Estimated by a model fitted to DFT

ML-HSE06 predicts that nitrogen interstitial migration in gallium(III) phosphide (1- charge state) has a migration barrier of 1.57 eV.
ML-estimated r²SCAN gives the chromium–vacancy pair moving on the zirconium sublattice in cubic zirconium mononitride (Fm3̄m) (rock-salt) a migration barrier of 3.63 eV.
ML-predicted r²SCAN predicts that Zn migration by the vacancy mechanism in C (Fd-3m) (diamond-cubic, on C's site, paired with a vacancy of C, charge -1) has a migration barrier of 7.66 eV.
estimated r²SCAN gives titanium interstitial migration in hexagonal beryllia (P6₃mc) (wurtzite, neutral charge state) a migration barrier of 1.33 eV.
ML-estimated r²SCAN gives the hafnium–vacancy pair moving on the nitrogen sublattice in hexagonal tantalum mononitride (P6̄m2) (WC-type) a migration barrier of 4.9 eV.
ML-predicted r²SCAN gives the ruthenium–vacancy pair moving on the carbon sublattice in cubic carborundum (F4̄3m) (3C, 1+ charge state) a migration barrier of 5.41 eV.
estimated HSE06 predicts that nitrogen interstitial migration in orthorhombic yttrium trifluoride (Pnma) (orthorhombic, 3+ charge state) has a migration barrier of 1.06 eV.
surrogate r²SCAN predicts that palladium interstitial migration in gallium(III) arsenide (neutral charge state) has a migration barrier of 0.36 eV.
surrogate r²SCAN gives the palladium–vacancy pair moving on the nitrogen sublattice in titanium mononitride a migration barrier of 3.37 eV.
ML-r²SCAN predicts that titanium interstitial migration in cubic yttrium(III) oxide (Ia3̄) (bixbyite, 3+ charge state) has a migration barrier of 1.99 eV.
surrogate r²SCAN gives the gold–vacancy pair moving on the silicon sublattice in cubic cobalt disilicide (Fm3̄m) (fluorite-type) a migration barrier of 1.73 eV.
estimated r²SCAN gives the iron–vacancy pair moving on the titanium sublattice in tetragonal titania (P4₂/mnm) (rutile, 3- charge state) a migration barrier of 1.91 eV.